Rough figures, taken from calculations and perturbed at random

GaN, complex of substitutional Be on the Ga site and substitutional Cd on the Ga site (Be$_{Ga}$–Cd$_{Ga}$); approximate DFT-HSE06; association energy for Be$_{Ga}$′ + Cd$_{Ga}$′ ⇌ (Be$_{Ga}$-Cd$_{Ga}$)′′ (isolated defects minus complex): -0.7 eV
cubic Sc$_{2}$O$_{3}$, complex of an O monovacancy and a H interstitial (V$_{O}$–H$_{i}$); approximate DFT-HSE06 (remark: the atom fills the vacancy); association energy for neutral pair from neutral constituents (isolated defects minus complex): 3.27 eV
theta-Al$_{2}$O$_{3}$ in C2/m, no. 12, complex of substitutional Hf on the Al site and substitutional Hf on the Al site (Hf$_{Al}$–Hf$_{Al}$); approximate DFT-HSE06 (remark: the host may rearrange around Hf_Al–Hf_Al(-2)); association energy for Hf$_{Al}$′ + Hf$_{Al}$′ ⇌ (Hf$_{Al}$-Hf$_{Al}$)′′ (isolated defects minus complex): 0.94 eV
baddeleyite-type HfO$_{2}$, complex of substitutional Al on the Hf site and a F interstitial (Al$_{Hf}$–F$_{i}$); approximate DFT-HSE06 (remark: Al_Hf–F_i can rearrange into a lower defect; F_i can rearrange into a lower defect); association energy for Fermi level at the conduction band minimum (isolated defects minus complex): -0.13 eV
HfZrO$_{4}$ in Pc, no. 7, complex of substitutional C on the O site and substitutional C on the O site (C$_{O}$–C$_{O}$), ordered alloy; approximate DFT-HSE06 (remark: the host may rearrange around C_O–C_O(+6); C_O–C_O(+6) may not be converged; a level of C_O–C_O may be missing); association energy for C$_{O}^{•••}$ + C$_{O}^{•••}$ ⇌ (C$_{O}$-C$_{O}$)$^{••••••}$ (isolated defects minus complex): 1.69 eV
cubic Y$_{2}$O$_{3}$, complex of substitutional N on the O site and an Y monovacancy (N$_{O}$–V$_{Y}$); approximate DFT-HSE06; association energy for N$_{O}^{••}$ + V$_{Y}$′ ⇌ (N$_{O}$-V$_{Y}$)$^{•}$ (isolated defects minus complex): 5.23 eV
4H-SiC in P63mc, Ga on Si's site next to interstitial O; approximate DFT-HSE06; association energy for Ga$_{Si}$′ + O$_{i}^{×}$ ⇌ (Ga$_{Si}$-O$_{i}$)′ (isolated defects minus complex): -1.07 eV
rutile GeO$_{2}$, complex of substitutional Si on the Ge site and a H interstitial (Si$_{Ge}$–H$_{i}$); approximate DFT-HSE06; association energy for Fermi level at the valence band maximum (isolated defects minus complex): 0 eV
zinc-blende SiGe, complex of substitutional C on the Si site and a Si monovacancy (C$_{Si}$–V$_{Si}$), ordered alloy; approximate DFT-HSE06 (remark: C_Si–v_Si can rearrange into a lower defect; C_Si(0) can rearrange into a lower defect); association energy for Fermi level at the valence band maximum (isolated defects minus complex): -0.09 eV
bixbyite In$_{2}$O$_{3}$, complex of substitutional C on the O site and an O monovacancy (C$_{O}$–V$_{O}$); approximate DFT-HSE06 (remark: C_O–v_O(+8) may not be converged; the host may rearrange around C_O–v_O(+8); C_O(+6) may not be converged); association energy for C$_{O}^{••••••}$ + V$_{O}^{••}$ ⇌ (C$_{O}$-V$_{O}$)$^{••••••••}$ (isolated defects minus complex): -3 eV
baddeleyite (ZrO$_{2}$), complex of substitutional Ca on the Zr site and substitutional Cl on the O site (Ca$_{Zr}$–Cl$_{O}$); approximate DFT-HSE06; association energy for Ca$_{Zr}$′′ + Cl$_{O}^{×}$ ⇌ (Ca$_{Zr}$-Cl$_{O}$)′′ (isolated defects minus complex): 1.02 eV
CuAu-type InGaAs$_{2}$, complex of substitutional C on the As site and substitutional C on the As site (C$_{As}$–C$_{As}$), ordered alloy; approximate DFT-HSE06; association energy for C$_{As}$′ + C$_{As}$′ + 4 h⁺ ⇌ (C$_{As}$-C$_{As}$)$^{••}$ (isolated defects minus complex): 0.98 eV
ZnO, complex of substitutional N on the O site and an O monovacancy (N$_{O}$–V$_{O}$); approximate DFT-HSE06; association energy for Fermi level in the middle of the gap (isolated defects minus complex): 0.93 eV
AlN, complex of substitutional B on the Al site and substitutional Sc on the Al site (B$_{Al}$–Sc$_{Al}$); approximate DFT-HSE06; association energy for Fermi level at the conduction band minimum (isolated defects minus complex): 0.11 eV
MgO, complex of substitutional B on the Mg site and substitutional Ga on the Mg site (B$_{Mg}$–Ga$_{Mg}$); approximate DFT-HSE06; association energy for B$_{Mg}^{•}$ + Ga$_{Mg}$′ ⇌ (B$_{Mg}$-Ga$_{Mg}$)$^{×}$ (isolated defects minus complex): 1.07 eV
Si, complex of a Zn substitutional and an O interstitial (Zn$_{Si}$–O$_{i}$); approximate DFT-HSE06; association energy for Zn$_{Si}$′′ + O$_{i}^{×}$ ⇌ (Zn$_{Si}$-O$_{i}$)′′ (isolated defects minus complex): -0.5 eV